Estimates for ideal, clean interfaces

| formula | theory | remark | work of separation W_sep [J m⁻²] |
|---|---|---|---|
| fluorite-structured PbF2 (110)–TiAl (101) interface | ML-r2SCAN+rVV10 | this method failed a lab check: a work of adhesion's change between two substrates | 1.31 |
| orthorhombic YGe (010)/cubic PrN (100) | ML-r2SCAN+rVV10 | this method failed a lab check: work of separation | 1.29 |
| tetragonal NbP (103)/cubic ZnSe (110) | ML-r2SCAN+rVV10 | this method failed a lab check: work of separation | 0.66 |
| cubic FeNi3 (110)/monoclinic CuAl (11-2) | ML-r2SCAN+rVV10 | - | 4.07 |
| hexagonal Nb2GaC (0001)/cubic CuS2 (110) | ML-r2SCAN+rVV10 | - | 4.81 |
| hexagonal Tm (10-11)/cubic Nb3Te (111) | ML-r2SCAN+rVV10 | - | 2.99 |
| cubic MgO (100)/hexagonal AgCoO2 (0001) | ML-r2SCAN+rVV10 | - | 0.8 |
| cubic FeNi3 (100)/hexagonal YCo5 (0001) | ML-r2SCAN+rVV10 | - | 4.3 |
| cubic Rh (110)/trigonal MgBr2 (0001) | ML-r2SCAN+rVV10 | this method failed a lab check: work of separation | 0.48 |
| cubic InP (100)/cubic Mg2Sn (111) | ML-r2SCAN+rVV10 | - | 1.41 |
| cubic ThO2 (111)/trigonal BiPO4 (0001) | ML-r2SCAN+rVV10 | - | 1.03 |
| tetragonal CrO2 (101)/cubic YNi2 (111) | ML-r2SCAN+rVV10 | - | 4.27 |
| rhombohedral GeTe (11-20)/rhombohedral CuCrO2 (1-102) | ML-r2SCAN+rVV10 | - | 0.84 |
| cubic BeTe (100)/monoclinic ZrSe3 (001) | ML-r2SCAN+rVV10 | - | 0.41 |
| hexagonal Ti2AlC (0001)/cubic Ti3InN (110) | ML-r2SCAN+rVV10 | - | 3.71 |
| Fm-3m InTe(100) on Fm-3m ThN(111) | ML-r2SCAN+rVV10 | - | 2.17 |
| hexagonal Pd2Si (10-10)/tetragonal BaHI (001) | ML-r2SCAN+rVV10 | this method failed a lab check: work of separation | 0.59 |
| cubic Ca (100)/tetragonal NbAs (001) | ML-r2SCAN+rVV10 | - | 2.26 |
| rhombohedral CaSnO3 (0001)/orthorhombic LaFeO3 (110) | ML-r2SCAN+rVV10 | - | 1.36 |
| hexagonal MoTe2 (0001)/orthorhombic KO (111) | ML-r2SCAN+rVV10 | - | 0.27 |
| cubic PaN (100)/hexagonal YCu5 (0001) | ML-r2SCAN+rVV10 | - | 2.17 |
| cubic Au (100)/cubic YSb (100) | ML-r2SCAN+rVV10 | - | 1.75 |
| I41/a SrWO4(001) on P-3m1 BaMg2As2(0001) | ML-r2SCAN+rVV10 | - | 0.7 |
| cubic TmAu (100)/rhombohedral Sr3P2O8 (01-12) | ML-r2SCAN+rVV10 | this method failed a lab check: work of separation | 1.2 |
| cubic Ti3AlN (110)/orthorhombic ZrGeTe4 (010) | ML-r2SCAN+rVV10 | this method failed a lab check: work of separation | 2.42 |
| hexagonal VP (10-10)/orthorhombic PtGeSe (010) | ML-r2SCAN+rVV10 | this method failed a lab check: work of separation | 1.1 |
| P63/mmc Co(0001) on P4/nmm AcOCl(001) | ML-r2SCAN+rVV10 | this method failed a lab check: work of separation | 0.58 |
| Si3N4 (10−10) (β-silicon nitride type)–CuZn (110) interface | ML-r2SCAN+rVV10 | this method failed its lab check | 1.56 |
| rhombohedral HgIn (10-14)/orthorhombic Cu2SnTe3 (010) | ML-r2SCAN+rVV10 | - | 0.75 |
| Pm-3m PdCu3(100) on P4/nmm WO3(001) | ML-r2SCAN+rVV10 | this method failed a lab check: work of separation | 1.09 |
| cubic Li (100)/tetragonal BaS3 (001) | ML-r2SCAN+rVV10 | this method failed a lab check: work of separation | 3.12 |
| W (110) [Im-3m]/cubic Li2Te (110) | ML-r2SCAN+rVV10 | this method failed a lab check: work of separation | 1.39 |